Rough figures, taken from calculations and perturbed at random.

Next is the N_O–N_O pair in anatase titania (I4_1/amd) (remark: a level of N_O–N_O may be missing), where approximate HSE06 hybrid DFT puts the metastable (4+/5+) transition level below the conduction band at about 3.64 eV.
In this work, the metastable (4+/5+) transition level below the conduction band for the C_O–Ta_Hf pair in hafnium dioxide (Pca2_1) (remark: the host may rearrange around C_O–Ta_Hf(+5)) at the approximate HSE06 hybrid DFT level is about 3.0 eV.
Entry for Nb on Ti's site next to interstitial H in rutile TiO2 (P42/mnm) (remark: sensitive to the host's soft mode): approximate HSE06 hybrid DFT metastable (+/2+) double donor level below the conduction band = about 0.35 eV.
The table lists the approximate HSE06 hybrid DFT metastable (4-/3-) transition level below the conduction band for V_Ti in tetragonal strontium titanium oxide (I4/mcm) (remark: sensitive to the host's soft mode; the perfect host can distort, which the reference lacks; v_Ti can rearrange into a lower defect) as about 2.3 eV.
The approximate HSE06 hybrid DFT value of the metastable (4-/3-) transition level below the conduction band for O on N's site next to interstitial H in β-Si3N4 (P63/m) (remark: the host may rearrange around O_N–H_i(-4); some electrons of O_N–H_i(-4) may be the host's own; O_N–H_i(-4) may not be converged) is about 0.67 eV.
Approximate HSE06 hybrid DFT metastable (2-/-) double acceptor level below the conduction band for the Al_Si–P_Si pair in zirconium orthosilicate (I4_1/amd): 1.50 eV.
With approximate HSE06 hybrid DFT, the metastable (0/+) donor level below the conduction band for F on O's site next to interstitial H in α-Al2O3 (R-3c) is 4.40 eV.
Result for the S_C–N_i pair in 4H-silicon carbide, approximate HSE06 hybrid DFT level, metastable (0/+) donor level below the conduction band: about -0.08 eV.
